Estimates for ideal, clean interfaces

compound	functional	ideal work of separation (W_sep) [J/m²]
Fm-3m LiF(100) on Pna21 BiInO3(100)	surrogate r2SCAN+rVV10	0.48